Q: What does ML-r2SCAN+rVV10 give for Al-La-O glass (cation ratio Al:La = 79:21) (remark: a learned potential made the glass)?
A: The elastic modulus is 120 GPa.

Q: What does ML-r2SCAN meta-GGA give for a (010)-oriented surface of Ti2AuGdN6 in Pmc2_1?
A: The surface energy σ is 0.98 J/m2.

Q: What does ML-r2SCAN meta-GGA give for Ru4CdPb3O14 in R-3m?
A: The bulk modulus B is 160 GPa.

Task: estimate the ML-r2SCAN+rVV10 result for SiC (100) [F-43m] with a cubic LaCd (110) overlayer (remark: this method failed a lab check).
Answer: work of separation W_sep 3.67 J/m2

Q: What does ML-r2SCAN+rVV10 give for single-layer ZrS3 in contact with TiSe2?
A: The work of separation without relaxation is 0.28 J/m2.

Task: estimate the ML-HSE06 hybrid DFT result for O-site N (N_{O}) in Zr2MoO12P2 in Pbcn (remark: further charges may be stable).
Answer: E(−/0) - E_VBM 1.94 eV

Task: estimate the ML-r2SCANh result for SnHg2Pb4C6N6O10 in P1.
Answer: electronic dielectric constant 3.77

Q: What does ML-r2SCAN meta-GGA give for Al2NaRbTe4 in P2?
A: The bulk modulus B is 18.3 GPa.

Task: estimate the ML-r2SCAN+rVV10 result for InNa3Sb2 in Ibam.
Answer: m_e* 0.43 m_e

Q: What does ML-r2SCAN+rVV10 give for Fe-H-N glass (25 at.% H and 4 at.% N, balance Fe, density 2.274 g/cm³) (remark: a learned potential made the glass)?
A: The formation energy relative to the pure elements is 0.21 eV atom⁻¹.

Q: What does ML-r2SCAN meta-GGA give for a neutral Mn vacancy defect (Vac_{Mn}) in MnPSn in P4/nmm (Mn-rich)?
A: The defect formation enthalpy ΔH_f is 1.34 eV.

Q: What does ML-HSE06 hybrid DFT give for a (111)-oriented surface of TaGaSr4O8 in Cmmm (from the bulk band edges)?
A: The VBM depth below vacuum is 5.00 eV.

Q: What does ML-r2SCAN0 give for FeRuO4 in P21/c?
A: The low-frequency dielectric constant is 36.1.

Task: estimate the ML-r2SCAN+rVV10 result for hexagonal YCuO2 (10-10) with an orthorhombic Ca2Si (100) overlayer (remark: this method failed a lab check).
Answer: work of separation W_sep 1.01 J/m2

Q: What does ML-r2SCAN+rVV10 give for single-layer HfSe2 in contact with Zr (10-10)?
A: The work of separation without relaxation is 2.16 J/m2.

Task: estimate the ML-r2SCAN+rVV10 result for monolayer HfS2 on Cd(10-10).
Answer: work of separation without relaxation 0.45 J/m2